Predictions of a model fitted to DFT for real and hypothetical materials.

ML-r²SCAN run on monoclinic B₂Cd₂O₅ (space group Cm), temperature: 300 finished: directionally averaged lattice thermal conductivity κl at 300 K for a monoisotopic composition (Peierls–Boltzmann equation, r2SCAN) = 2.03 W m-1 K-1
ML-r2SCAN+rVV10 run on tetragonal Li₂Mg₃P₄Sn (space group P4̄2m), temperature: 300 finished: directionally averaged lattice thermal conductivity κl at 300 K for a monoisotopic composition (Peierls–Boltzmann equation, r2SCAN) = 6.2 W m-1 K-1
ML-r²SCAN run on orthorhombic BiLuO₈V₂ (space group Cmcm), calculated at 300 K finished: κ_lat without phonon-isotope scattering = 2.49 W m-1 K-1
ML-r²SCAN run on hexagonal Ga₁₂O₁₉Sr (space group P6₃mc), calculated at 300 K finished: κ_lat without phonon-isotope scattering = 2.17 W m-1 K-1
ML-r²SCAN run on tetragonal Al₃Cd₄Cu₃Hg₂Te₁₂ (space group I4̄) finished: directionally averaged lattice thermal conductivity κl at 300 K for a monoisotopic composition (Peierls–Boltzmann equation, r2SCAN) = 1.62 W m-1 K-1
ML-r²SCAN run on monoclinic Mo₅O₈Zn (space group P2₁/c) finished: directionally averaged lattice thermal conductivity κl at 300 K for a monoisotopic composition (Peierls–Boltzmann equation, r2SCAN) = 11.8 W m-1 K-1
ML-r²SCAN run on MgF2 (space group P42/mnm), at 300 K finished: κ_lat without phonon-isotope scattering = 23.5 W m-1 K-1
ML-r²SCAN run on orthorhombic Ag₂S₄ScY (space group Pnma), temperature: 300 finished: directionally averaged lattice thermal conductivity κl at 300 K for a monoisotopic composition (Peierls–Boltzmann equation, r2SCAN) = 0.77 W m-1 K-1
ML-r²SCAN run on monoclinic CuMgO₂ (space group Cm), calculated at 300 K finished: κ_lat without phonon-isotope scattering = 21.9 W m-1 K-1
ML-r2SCAN+U run on triclinic C₁₈H₂₀N₆O₆ (space group P1̄), calculated at 300 K finished: κ_lat without phonon-isotope scattering = 1.72 W m-1 K-1
ML-r2SCAN+rVV10 run on triclinic Ac₇Rb₇S₁₇Tl₄ (space group P1) finished: directionally averaged lattice thermal conductivity κl at 300 K for a monoisotopic composition (Peierls–Boltzmann equation, r2SCAN) = 0.69 W m-1 K-1
ML-r2SCAN+rVV10 run on rhombohedral BFSe (space group R3m), calculated at 300 K finished: κ_lat without phonon-isotope scattering = 17.7 W m-1 K-1
ML-r2SCAN+rVV10 run on tetragonal S₃Sr₄Te (space group P4/mmm), calculated at 300 K finished: κ_lat without phonon-isotope scattering = 5.6 W m-1 K-1
ML-r2SCAN+U run on tetragonal Cs₂F₅OW (space group I4mm), calculated at 300 K finished: κ_lat without phonon-isotope scattering = 0.70 W m-1 K-1
ML-r2SCAN+D4 run on Ca3Si2P4 (space group P21/c) finished: directionally averaged lattice thermal conductivity κl at 300 K for a monoisotopic composition (Peierls–Boltzmann equation, r2SCAN) = 7.0 W m-1 K-1
ML-r2SCAN+rVV10 run on monoclinic Np₂Rb₂S₆Zr (space group C2/m) finished: directionally averaged lattice thermal conductivity κl at 300 K for a monoisotopic composition (Peierls–Boltzmann equation, r2SCAN) = 2.15 W m-1 K-1
ML-r²SCAN run on B16TeSe15 (space group Cm) finished: directionally averaged lattice thermal conductivity κl at 300 K for a monoisotopic composition (Peierls–Boltzmann equation, r2SCAN) = 47 W m-1 K-1
ML-r²SCAN run on orthorhombic Bi₆Ga₄Ge₃O₆S₁₅ (space group Pbca), calculated at 300 K finished: κ_lat without phonon-isotope scattering = 0.83 W m-1 K-1
ML-r2SCAN+rVV10 run on orthorhombic AlInS₂Se (space group Cmc2₁) finished: directionally averaged lattice thermal conductivity κl at 300 K for a monoisotopic composition (Peierls–Boltzmann equation, r2SCAN) = 4.7 W m-1 K-1
ML-r²SCAN run on monoclinic Ga₃Gd₂InS₉ (space group Pm) finished: directionally averaged lattice thermal conductivity κl at 300 K for a monoisotopic composition (Peierls–Boltzmann equation, r2SCAN) = 1.51 W m-1 K-1
ML-r2SCAN+rVV10 run on CaPb4Se5 (space group P4/nmm) finished: directionally averaged lattice thermal conductivity κl at 300 K for a monoisotopic composition (Peierls–Boltzmann equation, r2SCAN) = 1.55 W m-1 K-1
ML-r2SCAN+U run on CoCr2GeO6 (space group R3), at 300 K finished: κ_lat without phonon-isotope scattering = 22.6 W m-1 K-1
ML-r2SCAN+rVV10 run on orthorhombic Ga₅P₃SSe₂ (space group Pmm2) finished: directionally averaged lattice thermal conductivity κl at 300 K for a monoisotopic composition (Peierls–Boltzmann equation, r2SCAN) = 17.3 W m-1 K-1
ML-r²SCAN run on monoclinic Ag₆Na₃Nb₂O₁₂Ta (space group Cm) finished: directionally averaged lattice thermal conductivity κl at 300 K for a monoisotopic composition (Peierls–Boltzmann equation, r2SCAN) = 1.53 W m-1 K-1
ML-r²SCAN run on rhombohedral B₆O₁₅Sc₄ (space group R3) finished: directionally averaged lattice thermal conductivity κl at 300 K for a monoisotopic composition (Peierls–Boltzmann equation, r2SCAN) = 4.7 W m-1 K-1
ML-r2SCAN+rVV10 run on orthorhombic BaPdTe₃Th (space group Cmcm), temperature: 300 finished: directionally averaged lattice thermal conductivity κl at 300 K for a monoisotopic composition (Peierls–Boltzmann equation, r2SCAN) = 1.03 W m-1 K-1
ML-r²SCAN run on rhombohedral KO₁₂Sb₃Zn₄ (space group R3), calculated at 300 K finished: κ_lat without phonon-isotope scattering = 5.4 W m-1 K-1
ML-r2SCAN+U run on triclinic AgF₄GaSe (space group P1̄), calculated at 300 K finished: κ_lat without phonon-isotope scattering = 1.64 W m-1 K-1
ML-r2SCAN+U run on triclinic FeGe₂KO₈Si (space group P1̄), calculated at 300 K finished: κ_lat without phonon-isotope scattering = 1.88 W m-1 K-1
ML-r2SCAN+rVV10 run on trigonal Cd₄LuMg₂NaTe₈ (space group P3̄m1), temperature: 300 finished: directionally averaged lattice thermal conductivity κl at 300 K for a monoisotopic composition (Peierls–Boltzmann equation, r2SCAN) = 1.48 W m-1 K-1
ML-r2SCAN+rVV10 run on WZnSe2S2 (space group Pmc21), temperature: 300 finished: directionally averaged lattice thermal conductivity κl at 300 K for a monoisotopic composition (Peierls–Boltzmann equation, r2SCAN) = 9.5 W m-1 K-1
ML-r²SCAN run on trigonal MgO₆SiTe (space group P312), calculated at 300 K finished: κ_lat without phonon-isotope scattering = 15.7 W m-1 K-1